Neural-network predictions for possibly hypothetical materials (not simulated directly)

Cu₂ZnBa₂As₃ (I4/mmm, #139) by ML-r2SCAN → absorption cross section per unit volume of a small sphere in water from 700 to 1350 nm 8.2 μm²/μm³
Re₃V₈HfSb₂C₉ (Cmmm, #65) by ML-r2SCAN → absorption cross section per unit volume of a small sphere in water from 700 to 1350 nm 4.8 μm²/μm³
AuRh₅Ta (P4/mmm, #123) by ML-r2SCAN → absorption cross section per unit volume of a small sphere in water from 700 to 1350 nm 3.3 μm²/μm³
NiTaHfSb₂ (C2/m, #12) by ML-r2SCAN → absorption cross section per unit volume of a small sphere in water from 700 to 1350 nm 5.0 μm²/μm³
Sn₂RuY₂ (C2/m, #12) by ML-r2SCAN → absorption cross section per unit volume of a small sphere in water from 700 to 1350 nm 6.1 μm²/μm³
Zn₂Mg₃C (Fd3̄m, #227) by ML-r2SCAN → absorption cross section per unit volume of a small sphere in water from 700 to 1350 nm 3.6 μm²/μm³
Sc2ZrZn4Ge4 (Immm) by ML-r2SCAN → absorption cross section per unit volume of a small sphere in water from 700 to 1350 nm 5.1 μm²/μm³
BaMgSAl₂ (Imm2, #44) by ML-r2SCAN → absorption cross section per unit volume of a small sphere in water from 700 to 1350 nm 5.7 μm²/μm³
Mn₂Si₃Mo₃Rh (Pmma, #51) by ML-r2SCAN → absorption cross section per unit volume of a small sphere in water from 700 to 1350 nm 3.8 μm²/μm³
IrRhRuHf (Pmmm, #47) by ML-r2SCAN → absorption cross section per unit volume of a small sphere in water from 700 to 1350 nm 3.5 μm²/μm³
Ti₃Pd₄Ge (P4/mmm, #123) by ML-r2SCAN → absorption cross section per unit volume of a small sphere in water from 700 to 1350 nm 5.3 μm²/μm³
PdMg₁₁Ba (C2/m, #12) by ML-r2SCAN → absorption cross section per unit volume of a small sphere in water from 700 to 1350 nm 3.1 μm²/μm³
Sb₂Zn (P2₁/m, #11) by ML-r2SCAN → absorption cross section per unit volume of a small sphere in water from 700 to 1350 nm 2.7 μm²/μm³
Zn₄Ti₅Hf (P4/mmm, #123) by ML-r2SCAN → absorption cross section per unit volume of a small sphere in water from 700 to 1350 nm 4.7 μm²/μm³
Sc5ZnIn4 (P4/mmm) by ML-r2SCAN → absorption cross section per unit volume of a small sphere in water from 700 to 1350 nm 5.5 μm²/μm³
W₅CuTa₄ (P4/mmm, #123) by ML-r2SCAN → absorption cross section per unit volume of a small sphere in water from 700 to 1350 nm 4.4 μm²/μm³
Sn₄GaIn₇ (C2/m, #12) by ML-r2SCAN → absorption cross section per unit volume of a small sphere in water from 700 to 1350 nm 1.6 μm²/μm³
In₄BiSc₅ (P4/mmm, #123) by ML-r2SCAN → absorption cross section per unit volume of a small sphere in water from 700 to 1350 nm 6.6 μm²/μm³
Al₉Ni₂Y₃ (Immm, #71) by ML-r2SCAN → absorption cross section per unit volume of a small sphere in water from 700 to 1350 nm 4.7 μm²/μm³
In₃AgBa₂Ge₄ (P4̄m2, #115) by ML-r2SCAN → absorption cross section per unit volume of a small sphere in water from 700 to 1350 nm 5.5 μm²/μm³
Al₄Ni₅Hf (P4/mmm, #123) by ML-r2SCAN → absorption cross section per unit volume of a small sphere in water from 700 to 1350 nm 8.2 μm²/μm³
Pt₃MnSr₄Ba₆ (Pmmm, #47) by ML-r2SCAN → absorption cross section per unit volume of a small sphere in water from 700 to 1350 nm 8.4 μm²/μm³
Fe₂₀V₇Li (P6̄m2, #187) by ML-r2SCAN → absorption cross section per unit volume of a small sphere in water from 700 to 1350 nm 3.9 μm²/μm³
Ca₄SiAs (I4₁/amd, #141) by ML-r2SCAN → absorption cross section per unit volume of a small sphere in water from 700 to 1350 nm 2.8 μm²/μm³
Al₃Zr₅C (P3̄m1, #164) by ML-r2SCAN → absorption cross section per unit volume of a small sphere in water from 700 to 1350 nm 5.6 μm²/μm³
GaZn₂Sr₈ (C2/m, #12) by ML-r2SCAN → absorption cross section per unit volume of a small sphere in water from 700 to 1350 nm 7.4 μm²/μm³
Sn₃₅Y₆Sr₄ (I4/mmm, #139) by ML-r2SCAN → absorption cross section per unit volume of a small sphere in water from 700 to 1350 nm 2.5 μm²/μm³
AlInCa₂ (P2₁/m, #11) by ML-r2SCAN → absorption cross section per unit volume of a small sphere in water from 700 to 1350 nm 4.2 μm²/μm³
CrW₃ (Immm, #71) by ML-r2SCAN → absorption cross section per unit volume of a small sphere in water from 700 to 1350 nm 4.1 μm²/μm³
SnAuSc₄N₂ (Amm2, #38) by ML-r2SCAN → absorption cross section per unit volume of a small sphere in water from 700 to 1350 nm 6.4 μm²/μm³
CuCaF₆ (R3̄m, #166) by ML-r2SCAN → absorption cross section per unit volume of a small sphere in water from 700 to 1350 nm 8.1 μm²/μm³
Sr10SiGe4Au5 (F-43m) by ML-r2SCAN → absorption cross section per unit volume of a small sphere in water from 700 to 1350 nm 6.0 μm²/μm³